Estimated by a model fitted to DFT

estimated r²SCAN+rVV10 gives a ZnSnSb2(110)/GdAlO3(100) stack an ideal work of separation of 0.6 J/m². estimated r²SCAN+rVV10 predicts that a TiGa3(101)/PtSi(011) stack has an ideal work of separation of 2.4 J/m². estimated r²SCAN+rVV10 gives an YTaO4(001)/NbRuSb(110) stack an ideal work of separation of 1.3 J/m². estimated r²SCAN+rVV10 gives a VNi3(001)/SrF2(110) stack (remark: this method failed a lab check: work of separation) an ideal work of separation of 0.8 J/m². estimated r²SCAN+rVV10 predicts that a TaSi2(0001)/Ag2F(10-10) stack has an ideal work of separation of 2.3 J/m². estimated r²SCAN+rVV10 predicts that Fm-3m NiSi2(110) on R-3 BiI3(01-12) (remark: this method failed a lab check: work of separation) has an ideal work of separation of 0.5 J/m². estimated r²SCAN+rVV10 gives a TiRu(111)/TiTe2(0001) stack an ideal work of separation of 2 J/m². estimated r²SCAN+rVV10 gives P63/mmc Os(0001) on I4/m Zr5Te4(110) an ideal work of separation of 2.3 J/m².